formula	space group	theory	result
gallium oxide Ga₆O₁₃	Fmmm, orthorhombic	ML-r2SCAN+U	elastic constant (C13) 112 GPa
Li-Rh-Ir compound Li₂RhIr	P6̄m2, hexagonal	ML-r2SCAN meta-GGA	hydrostatic bulk modulus 122 GPa